Estimated by a model fitted to DFT

Formula & Symmetry & System & Theory & Result \\
\hline
polar orthorhombic HfO2 & Pca21 & Lu on Hf's site next to Si on Hf's site & ML-estimated HSE06 & binding energy at E_F = the conduction band's bottom -0.1 eV \\
Si2N2O & Cmc21 & Ni substituting for Si paired with substitutional Sn on the Si sublattice & ML-predicted HSE06 & charge-conserving binding energy for Ni_Si(0) + Sn_Si(0) → Ni_Si–Sn_Si(0) 0.26 eV \\
zinc-blende CdTe & - & substitutional P on the Te site as a nearest neighbour of Cu substituting for Cd & estimated HSE06 & pair binding energy at total charge -2 -0.39 eV \\
low quartz (SiO2) & - & P_Si-K_i pair & ML-HSE06 & pair binding energy at total charge 0 2.17 eV \\
bixbyite In2O3 & Ia-3 & Hf on In's site next to a vacancy of In & ML-estimated HSE06 & stabilization energy of the pair in Hf_In(+1) + v_In(+1) → Hf_In–v_In(+2) 0.15 eV \\
diamond cubic Si & Fd-3m & copper interstitial paired with an O_i interstitial & ML-estimated HSE06 & binding energy associated with Cu_i(+1) + O_i(0) → Cu_i–O_i(+1) 0.28 eV \\
bixbyite Y2O3 & - & one Ga atom in place of a host Y atom paired with interstitial Ni at nearest-neighbour distance & ML-HSE06 & binding energy with the Fermi level at mid-gap 0.73 eV \\
hexagonal BN & - & nearest-neighbour configuration of a single Cd atom replacing B and Ge at a site normally held by B & ML-estimated HSE06 & binding energy with pair and constituents neutral 2.77 eV \\
cubic diamond (C) & - & Sn in place of one C atom beside Hf at a C site & ML-HSE06 & energy released by the reaction Hf_C(0) + Sn_C(0) → Hf_C–Sn_C(0) -1.4 eV \\
alpha-Al2O3 & R-3c & Zn_Al-O_i pair & ML-estimated HSE06 & binding energy (positive if they attract) (Fermi level at mid-gap) 0.25 eV \\
crystalline InGaZnO4, with Ga and Zn ordered in rows & - & substitutional W on the Ga sublattice paired with a Be interstitial & ML-HSE06 & binding energy of the neutral pair -0.25 eV \\
m-ZrO2 & - & single Te atom replacing O with one W atom in place of a host Zr atom as its nearest neighbour & ML-estimated HSE06 & reaction energy gain for Te_O(0) + W_Zr(-1) → Te_O–W_Zr(-1) 1 eV \\
wurtzite GaN & - & complex of copper substituting for gallium and a hydrogen atom at an interstitial site & ML-estimated HSE06 & fixed-charge binding energy for Cu_Ga(-1) + H_i(+1) → Cu_Ga–H_i(0) 1.49 eV \\
β-Ga2O3 & - & Fe_Ga-Mn_Ga pair & ML-HSE06 & neutral binding energy 0.09 eV \\
4H-SiC & - & Mn interstitial and a vacancy on the Si sublattice on neighbouring sites & surrogate HSE06 & energy gain upon v_Si(0) + Mn_i(+2) → v_Si–Mn_i(+2) 3.66 eV \\
quartz-type GeO2 & - & extra, interstitial Na atom beside S in place of one O atom & estimated HSE06 & binding energy of the complex formed via S_O(0) + Na_i(0) → S_O–Na_i(0) 0.3 eV \\